Q: What does ML-r²SCAN+rVV10 give for the interface between Co(0001) and W$_{2}$C(111) (remark: this method failed a lab check)?
A: The equilibrium contact angle is 59 deg.

Task: estimate the ML-r2SCAN result for monoclinic NdY$_{3}$S$_{6}$ (space group P2$_{1}$/m, #11).
Answer: highest polar LO phonon frequency 359 1/cm

Task: estimate the ML-r2SCAN result for tetragonal Ni$_{2}$SnO$_{4}$ (space group I$\bar{4}$2d, #122).
Answer: max. energy harvesting FoM 1.20 GPa

Q: What does ML-r2SCAN give for orthorhombic Ti$_{3}$Sc$_{2}$B$_{6}$ (space group Cmmm, #65)?
A: The volume-specific absorption cross-section σ$_{abs}$/V of a small sphere in H₂O (700–1350 nm) is 6.92 μm²/μm³.

Q: What does ML-PBEsol give for rhombohedral TlTi$_{3}$Ta$_{5}$C$_{4}$S$_{8}$ (space group R3m, #160)?
A: The total DOS at the Fermi energy is 0.280 per eV per atom.

Q: What does ML-r2SCAN give for cubic Zr$_{6}$Zn$_{23}$As (space group Fm$\bar{3}$m, #225)?
A: The Im ε$_{inter}$ at ħω = 2 eV is 23.2.

Task: estimate the ML-r²SCAN with spin–orbit coupling result for monoclinic Ba$_{3}$Ga$_{2}$N$_{4}$ (space group C2/c, #15).
Answer: valence-band spin splitting 0.00 meV

Q: What does ML-r²SCAN with spin–orbit coupling give for orthorhombic Ca$_{2}$Zn$_{2}$SiGeO$_{8}$ (space group Ibam, #72)?
A: The spin splitting Δ$_{CB}$ is 0.0 meV.

Task: estimate the ML-r²SCAN+rVV10 result for rhombohedral KSmTe$_{2}$ (space group R$\bar{3}$m, #166) (for T = 300 K).
Answer: lattice thermal conductivity at a grain size of 100 nm 2.31 W m⁻¹ K⁻¹

Task: estimate the ML-r2SCAN result for orthorhombic Mn$_{2}$RuPd$_{6}$ (space group Fmmm, #69).
Answer: ρλ 14.0 ×10⁻¹⁶ Ω m²

Task: estimate the ML-r2SCAN result for monoclinic AgCr$_{2}$S$_{4}$ (space group C2/m, #12).
Answer: elastic anisotropy index Aᵁ 2.58

Task: estimate the ML-r²SCAN+rVV10 result for rhombohedral PdCoO$_{2}$(0001)/monoclinic HfO$_{2}$(10$\bar{1}$).
Answer: shortest film–substrate distance 1.99 Å

Task: estimate the ML-r2SCAN result for monoclinic Dy$_{2}$Te$_{3}$O$_{12}$ (space group C2/c, #15).
Answer: equivalent Debye temperature for the first phonon frequency moment 740 K

Task: estimate the ML-r2SCAN result for Mg9Al3Ni3Pd2Rh9 (space group P-6m2).
Answer: Im ε$_{inter}$ at ħω = 1 eV 33.7

Q: What does ML-r2SCAN give for orthorhombic Sr$_{3}$AlAs$_{3}$ (space group Cmce, #64)?
A: The estimated minimum direct band gap is 1.30 eV.

Task: estimate the ML-r2SCAN result for trigonal CaAgRhF$_{6}$ (space group P$\bar{3}$1c, #163).
Answer: slope of E$_{g}$ versus pressure -48 meV/GPa

Q: What does ML-r²SCAN+rVV10 shifted to the HSE06 gap give for VOF3 (space group Pca21)?
A: The direct absorption edge (α = 1 μm⁻¹) is 5.10 eV.

Q: What does ML-r²SCAN+rVV10 with HSE06 band edges give for a phosphorus-on-tungsten substitution in hexagonal tungsten disulfide (WS$_{2}$) (space group P6$_{3}$/mmc, #194) (defect formation energy minimized over growth conditions) (remark: further charges may be stable)?
A: The ΔE$_{f}$(q = -1) with the Fermi energy at the VBM is 3.73 eV.

Task: estimate the ML-r²SCAN+U result for triclinic LaY$_{3}$Ti$_{3}$Zn$_{9}$O$_{24}$ (space group P$\bar{1}$, #2) (for T = 300 K).
Answer: median group velocity of heat-carrying phonons 3.04 km s⁻¹

Task: estimate the ML-r²SCAN+U shifted to the HSE06 gap result for triclinic Cu$_{2}$FePO$_{6}$ (space group P1, #1).
Answer: direct absorption coefficient at 589 nm 0.0 per μm

Q: What does ML-r2SCAN give for trigonal La$_{2}$Co$_{6}$CuRh$_{5}$W$_{8}$ (space group P3m1, #156)?
A: The elastic constant C$_{33}$ is 268 GPa.

Task: estimate the ML-r2SCAN result for LaAu2WSi (space group P4/nmm).
Answer: density of states at the Fermi level 0.501 per eV per atom

Task: estimate the ML-DD-r²SCANH with spin-orbit coupling result for cubic Na$_{2}$LiSc$_{2}$B$_{3}$N$_{6}$ (space group Pn$\bar{3}$m, #224).
Answer: E$_{g}$^dir − E$_{g}$ (DD-r2SCANH) 0.072 eV

Task: estimate the ML-r2SCAN result for monoclinic RaGaH$_{5}$ (space group P2$_{1}$, #4).
Answer: energy of zero-point lattice vibrations 137 meV per atom